Estimated by a model fitted to DFT

compound; space group; system; theory; remark; result
polar orthorhombic HfO2; -; interstitial C next to a Na atom at an interstitial site; estimated HSE06; -; neutral complex dissociation energy 2.4 eV
α-SnO; P4/nmm; complex of W on the Sn sublattice and Ti occupying one Sn site at nearest-neighbour separation; estimated HSE06; -; binding energy (positive if they attract) (Ti_Sn(0) + W_Sn(+2) → Ti_Sn–W_Sn(+2)) -0.03 eV
HfZrO4; Pc; nearest-neighbor pair of a missing Hf atom and a Hf vacancy, an ordered alloy; ML-estimated HSE06; shallow levels aren't counted; transition level above valence band (-4/-6) 2.48 eV
cubic carbon; #227; vanadium at a substitutional site neighboring a Cl interstitial; surrogate HSE06 hybrid DFT; shallow levels aren't counted; transition level above valence band (+2/+1) 0.98 eV
wurtzite ZnO; -; substitutional Ag on the Zn site paired with the F_i defect at nearest-neighbour distance; surrogate HSE06; -; E_B (neutral) 0.75 eV
anatase TiO2; -; Cl on O's site next to W on Ti's site; ML-HSE06; -; binding energy for all-neutral constituents 0.01 eV
HfSiO4; I41/amd; Se migration by the vacancy mechanism, zircon-type, on O's site, paired with a vacancy of O, charge -2; estimated HSE06; -; diffusion barrier 4.64 eV
baddeleyite (ZrO2); -; vacant O site next to a Mn_i interstitial; estimated HSE06; shallow levels aren't counted; transition level above valence band (+3/+2) 2.94 eV
diamond cubic Si; Fd-3m; Fe interstitial beside a Bi_Si substitution; estimated HSE06; shallow levels aren't counted; transition level above valence band (+1/0) 1.05 eV
monoclinic Ga2O3; -; Br replacing an O atom next to a Ca atom occupying a Ga site; ML-HSE06; -; fixed-charge binding energy for Br_O(+1) + Ca_Ga(0) → Br_O–Ca_Ga(+1) 0.29 eV
zinc-blende GaAs; -; complex of one Cd atom in place of a host Ga atom and Zr substituting for Ga at nearest-neighbour separation; surrogate HSE06; -; binding energy (Fermi level at the conduction band's bottom) 0.31 eV
CaF2; Fm-3m; migration of interstitial N, fluorite-type, charge +3; surrogate r2SCAN; -; migration barrier 1.03 eV
alpha-quartz SiO2; -; Zn occupying one Si site with the Ga-on-O substitution as its nearest neighbour; surrogate HSE06; -; stabilization energy of the pair in Ga_O(+1) + Zn_Si(0) → Ga_O–Zn_Si(+1) 6.65 eV
bulk 2H-WSe2; -; complex of Ti on the W sublattice and a single Li interstitial at nearest-neighbour separation; ML-HSE06; -; binding energy in the neutral charge state 1.74 eV
hexagonal La2O3; -; complex of Cd at a La site and Li at a La site; estimated HSE06; -; binding energy (positive if they attract) (Cd_La(-1) + Li_La(0) → Cd_La–Li_La(-1)) 0.58 eV
AlAs; F-43m; C substituting As and migrating via a As vacancy in the 0 charge state, zinc-blende; ML-r2SCAN; -; migration barrier 2.54 eV
rutile SnO2; P42/mnm; B on Sn's site next to interstitial Cu; ML-HSE06; shallow levels aren't counted; ε(+1/0) − E_V 2.16 eV
InGaZnO4; P2/m; Lu at a site normally held by Zn paired with O at a site normally held by In at nearest-neighbour distance, an ordered alloy; surrogate HSE06; -; binding energy (positive if they attract) (Lu_Zn(+1) + O_In(+1) → Lu_Zn–O_In(+2)) 0.24 eV
germanium; -; Ag on Ge's site next to Zn on Ge's site; ML-HSE06; shallow levels aren't counted; thermodynamic -1/-2 level above the valence band 0.33 eV
4H-SiC; P63mc; O on C's site next to Sb on C's site; ML-HSE06; -; reaction energy gain for O_C(+2) + Sb_C(+1) → O_C–Sb_C(+3) -0.52 eV
beta-Si3N4; -; complex of S at a N site and a V_N vacancy; ML-predicted HSE06; shallow levels aren't counted; transition level above valence band (0/-1) 4.29 eV
zinc-blende SiGe; F-43m; Cr at an interstitial site paired with Sb at a site normally held by Si at nearest-neighbour distance, an ordered alloy; ML-HSE06; -; binding energy (Fermi level at the valence band's top) -0.35 eV
zircon, ZrSiO4; -; F on O's site next to S on O's site; surrogate HSE06; shallow levels aren't counted; +5/+3 ionization level above the VBM 0.43 eV
θ-Al2O3; -; Cl_O substitutional defect with one Ca atom in place of a host Al atom as its nearest neighbour; surrogate HSE06; -; binding energy evaluated at mid-gap 0.95 eV